Approximate values: calculated results with some random noise added.

Approximate DFT (r2SCAN) puts the ε(-/3-) − E$_{v}$ for a Li–Li defect pair (Li$_{Ga}$–Li$_{Ga}$) in GaN (remark: the host may rearrange around Li_Ga–Li_Ga(-1)) at 0.95 eV.
What does approximate DFT (r2SCAN) give for the ε(0/2-) − E$_{v}$ of a Ge–vacancy defect pair (Ge$_{Al}$–v$_{N}$) in AlN? about 4.4 eV.
Question: For a F–Y defect pair (F$_{O}$–Y$_{Ge}$) in hexagonal GeO$_{2}$ (remark: the host may rearrange around F_O–Y_Ge(+2)), what is the ε(2+/+) − E$_{v}$ in approximate hybrid DFT (HSE06)? Answer: about 1.15 eV.
Result for a F–Mg defect pair (F$_{O}$–Mg$_{Al}$) in α-Al$_{2}$O$_{3}$ (R-3c, no. 167), approximate hybrid DFT (HSE06) level, ε(0/2-) − E$_{v}$: about 8.05 eV.
For an Al–N defect pair (Al$_{Sc}$–N$_{O}$) in bixbyite Sc$_{2}$O$_{3}$, the ε(0/-) − E$_{v}$ at the approximate PBE0 level of theory is 2.3 eV.
Q: What is the approximate PBE0 ε(-/2-) − E$_{v}$ for a N–O defect pair (N$_{B}$–O$_{N}$) in hexagonal BN (remark: some electrons of N_B–O_N(-2) may be the host's own)? A: about 5.11 eV.
In approximate hybrid DFT (HSE06), the ε(+/0) − E$_{v}$ associated with interstitial F in fluorite CaF$_{2}$ (remark: the host may rearrange around F_i(+1)) is 0.58 eV.
Here the ε(0/3-) − E$_{v}$ for a Mg–vacancy defect pair (Mg$_{Al}$–v$_{La}$) in rhombohedral AlLaO$_{3}$ (R-3c, no. 167) (remark: the host may rearrange around Mg_Al–v_La(0)) is given by approximate PBE0 as 1.64 eV.
We report the approximate PBE0 ε(-/2-) − E$_{v}$ for Ca on Al's site next to a vacancy of N in wurtzite AlN (P63mc) as 5.57 eV.
With approximate hybrid DFT (HSE06), the ε(0/2-) − E$_{v}$ for a N–N defect pair (N$_{O}$–N$_{O}$) in tetragonal HfSiO$_{4}$ (I4$_{1}$/amd, no. 141) is about 3.4 eV.
For a Ga–Li defect pair (Ga$_{Al}$–Li$_{Al}$) in AlN, the approximate DFT (r2SCAN) ε(-/2-) − E$_{v}$ is 1.4 eV.
The approximate hybrid DFT (HSE06) result for the ε(4-/5-) − E$_{v}$ of a C–La defect pair (C$_{Al}$–La$_{Al}$) in alpha-Al$_{2}$O$_{3}$ (remark: C_Al–La_Al(-4) has rearranged away from the named sites; the host may rearrange around C_Al–La_Al(-4); C_Al–La_Al(-4) may not be converged; C_Al–La_Al(-5) can rearrange into a lower defect; C_Al–La_Al(-5) has rearranged away from the named sites; the host may rearrange around C_Al–La_Al(-5); C_Al–La_Al(-5) may not be converged) is 6.23 eV.
The entry for an As–P defect pair (As$_{Si}$–P$_{Ge}$) in zinc-blende Si$_{0.5}$Ge$_{0.5}$ (an ordered alloy) (remark: As_Si–P_Ge(+2) can rearrange into a lower defect; As_Si–P_Ge can rearrange into a lower defect) records the approximate hybrid DFT (HSE06) ε(2+/+) − E$_{v}$ as 0.41 eV.
In this work, the ε(4+/3+) − E$_{v}$ for C replacing O in monoclinic HfO$_{2}$ at the approximate PBE0 level is about 2.92 eV.
